A fitted model's guesses for materials that may not exist (not first-principles results)

ML-r2SCAN run on crystalline Zr3W on amorphous HfO2 with 2 O/nm² between them (remark: a learned potential made the glass; this method failed a lab check) finished: effective work function = 3.6 eV
ML-r2SCAN run on ReRu on amorphous SiO2 (remark: a learned potential made the glass; this method failed a lab check) finished: effective work function = 4.3 eV
ML-r2SCAN run on largely disordered SrTa gate electrode on HfO2 (remark: a learned potential made the glass; this method failed a lab check) finished: effective work function = 3.3 eV
ML-r2SCAN run on Mo3Nb gate electrode on SiO2 (remark: a learned potential made the glass; this method failed a lab check) finished: effective work function = 4.0 eV
ML-r2SCAN run on Be3Mg on amorphous Al2O3 (remark: a learned potential made the glass; this method failed a lab check) finished: effective work function = 3.4 eV
ML-r2SCAN run on Cr3Pt gate electrode on SiO2 (remark: a learned potential made the glass; this method failed a lab check) finished: effective work function = 4.3 eV
ML-r2SCAN run on Sr3Au gate electrode on HfO2, with 7 interfacial O atoms per nm² (remark: a learned potential made the glass; this method failed a lab check) finished: effective work function = 3.5 eV
ML-r2SCAN run on La3Mo on amorphous ZrO2 (remark: a learned potential made the glass; this method failed a lab check) finished: effective work function = 3.6 eV